In place of calculations or measurements, all entries below give a machine-learned model's estimate of what the named method would yield. Some random noise has been added.

The surrogate HSE06 result for the interstitial detachment energy (cost of moving the added interstitial far from the cluster, all species neutral) of the complex formed when B at an interstitial site joins a vacancy whose nearest neighbours include two C in Si (Fd-3m) is 5.0 eV.
Property: relaxed work of separation (cost per unit area of detaching the film, with the impurity on the more favourable face); system: Au(111) on AlF3(11-20) (rhombohedral trifluoride structure) with O at 0.25 monolayer coverage between them (remark: this method failed a lab check: a work of adhesion's change between two substrates); surrogate r2SCAN+rVV10 value: about 0.21 J/m².
For an extra Fe atom between lattice sites in the first coordination shell of Sb at a site normally held by Si in Si (Fd-3m), surrogate HSE06 gives the binding energy (cost of moving the two defects far apart, all species neutral) as 0.16 eV.
Surrogate HSE06 puts the pair binding strength (energy by which the neutral pair lies below its separate neutral constituents) for a complex of W substituting for Ge and Ga at a site normally held by Ge at nearest-neighbour separation in SiGe (F-43m) at 0.46 eV.
The short answer is that the surrogate HSE06 pair binding energy (neutral charge states, negative if unbound) for Bi at a site normally held by Ge with the Li_Ge substitutional defect as its nearest neighbour in germanium is 1.6 eV.
Entry for the complex formed when vanadium at an interstitial site joins a vacancy with one Se on neighbouring lattice sites in germanium: surrogate HSE06 incremental binding energy (separate cluster and interstitial minus the combined complex, all neutral) = 2.8 eV.
For the Zr-on-Ge substitution and one Ni atom in place of a host Si atom side by side in SiGe (F-43m), surrogate HSE06 gives the neutral-pair binding energy (positive when the pair is more stable than its separate neutral parts) as 1.6 eV.
When the 1NN complex of the Zr_Ge substitutional defect with the Fe_i defect in SiGe, ordered as zinc blende (the real alloy is random) is treated with surrogate HSE06, the pair binding strength (energy by which the neutral pair lies below its separate neutral constituents) is about 1.6 eV.
Surrogate HSE06 | the V_Se defect immediately neighbouring a single Nb atom replacing W in monolayer WSe2 | binding energy (drop in energy from two distant neutral defects to one neutral pair) | 0.4 eV
The value we adopt for the surrogate HSE06 pair stabilization energy (energy saved by combining two neutral defects into a neutral complex) of the 1NN complex of substitutional Ca with a substitutional Sn atom in germanium is 0.5 eV.
The pairing energy (isolated neutral defects minus neutral pair, positive if bound) for Hf on the Si sublattice and the Pd interstitial on neighbouring sites in Si, according to surrogate HSE06, is about 0.78 eV.
Note on a vacancy whose nearest neighbours include four In in Si (Fd-3m) with a single Ag interstitial attached: sequential binding energy (energy with which the preformed neutral cluster holds one further neutral interstitial) with surrogate HSE06 is 1.5 eV.
